Approximate values: calculated results with some random noise added.

Approximate PBE0 predicts the ε(0/2−) − E_v for a pair made of a fluorine atom occupying an oxygen lattice site and a lanthanum atom occupying a zirconium lattice site in monoclinic zirconia (remark: at or just beyond a band edge in HSE06) to be about 5.81 eV.
The change in band lineup (In0.5Ga0.5As minus InP) obtained with approximate DFT-r2SCAN for the Sb-on-As or Sb-on-P substitutional defect at the interface of In0.5Ga0.5As on (001) InP (2D concentration of 0.72×10¹⁴ atoms per cm²) is about 0.0 eV.
The valence band lineup (first layer measured from the second layer) for the Al0.375Ga0.625As0.375P0.625/GaP heterojunction on GaP(110), according to approximate HSE06 + SOC, is 0.13 eV.
With exchange and correlation described by approximate DFT-r2SCAN, the ΔE_seg (bulk Ge → interface) for P in place of Ge or Si at the interface of Ge on Si(111) (1.95×10¹⁴ per cm²) is -0.32 eV.
With exchange and correlation described by approximate r2SCAN with HSE06 band edges, the Schottky barrier to the valence band for the ErAu/AlP(001) interface (remark: this method failed its lab check; 4f levels left out) is 1.83 eV.
We consider ML BiOBr supported on MoSi2(110), for which the approximate r2SCAN+rVV10 unrelaxed work of separation W_sep is 0.4 J/m2.
Estimated Schottky barrier to the valence band for the Zr2Cu/GaAs(001) interface (remark: this method failed its lab check) (approximate r2SCAN with HSE06 band edges): about 1.03 eV.
Going by approximate DFT-HSE06, the E_c − ε(+/−) for a pair made of a magnesium atom occupying an aluminum lattice site and a vacant oxygen site in theta-alumina should be 2.94 eV.
